Surrogate-model predictions

m-ZrO2, single F interstitial adjacent to an extra Cu atom between lattice sites; estimated HSE06 (remark: shallow levels aren't counted); 0/-2 ionization level above the VBM: 4.81 eV
bixbyite In2O3, arsenic in place of one oxygen atom paired with an O_i interstitial; estimated HSE06; fixed-charge binding energy for As_O(+5) + O_i(0) → As_O–O_i(+5): 1.83 eV
alpha-Al2O3 (space group R-3c), one Li atom in place of a host Al atom next to a single Si atom replacing O; ML-estimated HSE06 (remark: shallow levels aren't counted); ε(+2/0) above the valence band maximum: 3.21 eV
polar orthorhombic HfO2 (space group Pca21), complex of one Sc atom in place of a host Hf atom and the N-on-O substitution at nearest-neighbour separation; surrogate HSE06; fixed-charge binding energy (q = +1): 0.7 eV